R-3c Al2O3(01-12) on Pm-3m LuMg(110) was studied in ML-r²SCAN+rVV10 (remark: this method failed a lab check), where its work of separation W_sep equals 2.04 J/m². Within ML-r²SCAN+rVV10, cubic AlAs(110) covered by orthorhombic Co2Si(101) (remark: this method failed a lab check) is found to have a work of separation W_sep of 2.44 J/m². Fd-3m Ge(110) on I41/a CaMoO4(001), fit 3 was studied in ML-r²SCAN+rVV10 (remark: this method failed a lab check), where its work of separation W_sep equals 0.51 J/m². Within ML-r²SCAN+rVV10, hexagonal MoN(11-20) covered by orthorhombic YAlO3(110) (remark: this method failed a lab check) is found to have a work of separation W_sep of 2.26 J/m². Within ML-r²SCAN+rVV10, hexagonal CdSe(10-10) covered by orthorhombic Cs2Se3(010) (remark: this method failed a lab check) is found to have a work of separation W_sep of 0.44 J/m². cubic MgS(100) covered by cubic Si(110) was studied in ML-r²SCAN+rVV10 (remark: this method failed a lab check), where its work of separation W_sep equals 0.65 J/m². cubic NaCl(100) covered by monoclinic NbSe3(001) was studied in ML-r²SCAN+rVV10 (remark: this method failed a lab check), where its work of separation W_sep equals 0.24 J/m². Within ML-r²SCAN+rVV10, R-3m PtCoO2(0001) on I-42m Cu2CdGeTe4(110), fit 2 (remark: this method failed a lab check) is found to have a work of separation W_sep of 3.10 J/m². Within ML-r²SCAN+rVV10, monoclinic ZrO2(110) covered by cuprite Cu2O(111) (remark: this method failed a lab check) is found to have a work of separation W_sep of 1.58 J/m². fcc Au(111) covered by hexagonal BeO(11-20) was studied in ML-r²SCAN+rVV10 (remark: this method failed a lab check), where its work of separation W_sep equals 0.61 J/m². tetragonal CuAl2(110) covered by hexagonal WC(10-10) was studied in ML-r²SCAN+rVV10 (remark: this method failed a lab check), where its work of separation W_sep equals 3.61 J/m². orthorhombic SrH2(001) covered by orthorhombic PtF4(100) was studied in ML-r²SCAN+rVV10 (remark: this method failed a lab check), where its work of separation W_sep equals 2.87 J/m².